Predictions of a model fitted to DFT for known or invented materials (not first-principles results):

- GeBr₂Cl₂ (P2₁/c, monoclinic): ML-r²SCAN electronic dielectric permittivity ε_el (r2SCAN meta-GGA) 2.96
- amorphous Sn54Ga35W11 oxide: ML-r²SCAN (remark: a learned potential made the glass) zero-frequency dielectric constant 13.5
- Ti(0001) on TiO2-ended SrTiO3(001) (cubic perovskite structure): ML-r2SCAN+rVV10 (remark: this method failed a lab check) interfacial cleavage energy 3.22 J m-2
- NbAs₂(201̄) (C2/m)/Ca₃VN₃(001) (Cmcm) interface: ML-r2SCAN+rVV10 with HSE06 band edges (remark: this method failed a lab check) electron injection barrier 0.76 eV
- LaAlO₃ (Pnma, orthorhombic), neutral O-site vacancy, O-rich: ML-r²SCAN formation energy 6.84 eV
- ordered Cd₀.₂Mg₀.₈S₀.₈Se₀.₂ (Imm2, orthorhombic), neutral Se-site vacancy, Se-rich: ML-r2SCAN+rVV10 formation energy 3.58 eV
- amorphous Si₁₅.₅Al₁₂Zr₇.₈O₆₄.₇: ML-r2SCAN+rVV10 (remark: a learned potential made the glass) mass density ρ_m 3.20 g/cm³
- a-HfO₂–crystalline Tc₃NiN₄ interface, with 2 interfacial O atoms per nm²: ML-r²SCAN (remark: a learned potential made the glass) unrelaxed interfacial separation energy per unit area 2.89 J m-2